Estimated by a model fitted to DFT

crystal  symmetry  system  method  result
hexagonal BN  -  substitutional Re on the B site adjacent to one O atom in an interstitial position  ML-HSE06  binding energy, neutral complex from neutral partners 3.59 eV
monoclinic HfO2  P21/c  single P atom replacing Hf and interstitial K on neighbouring sites  surrogate HSE06  binding energy in the neutral charge state 2.69 eV